# ML estimates for known or invented materials

crystal & space group & system & functional & change in total magnetic moment [Bohr magnetons] \\
\hline
HfSc7N8 & Fm-3m & neutral nitrogen vacancy, nitrogen-rich environment & ML-DFT-r2SCAN & 0.00 \\
Pb2Mn15O32 & R-3 & neutral oxygen vacancy, oxygen-rich environment & ML-DFT-r2SCAN & 1.97 \\
Mg2GaAsN4 & Pmn21 & neutral N vacancy, N-rich & ML-DFT-r2SCAN & 1.02 \\
Ti3Ta5C4 & Pmc2_1 & neutral carbon vacancy, carbon-rich environment & ML-DFT-r2SCAN & 0.00 \\
Mg3ZnTe4 & I-42m & neutral Zn vacancy, Zn-rich & ML-r2SCAN+rVV10 & 1.21 \\
Sc2WO6 & P212121 & neutral W vacancy, W-rich & ML-DFT-r2SCAN & 0.21 \\
HTa3O8 & I4/mmm & neutral oxygen vacancy, oxygen-rich environment & ML-DFT-r2SCAN & 0.01 \\
TaTlSiO5 & P-4 & neutral silicon vacancy, silicon-rich environment & ML-DFT-r2SCAN & 0.04 \\
KTaAs2O6(As2O7) & P2_12_12_1 & neutral oxygen vacancy, oxygen-rich environment & ML-DFT-r2SCAN & 0.01 \\
BaV4O9 & P4/n & neutral oxygen vacancy, oxygen-rich environment & ML-r2SCAN+U & 0.63 \\
Y2S3 & Fddd & neutral sulfur vacancy, sulfur-rich environment & ML-DFT-r2SCAN & 0.00 \\
LaRu3 & Pm-3m & neutral La vacancy, La-rich & ML-DFT-r2SCAN & 0.08 \\